According to ML-G0W0 with spin-orbit coupling, RbLaCdGeS5 in P2/c has a predicted Eg of 3.69 eV.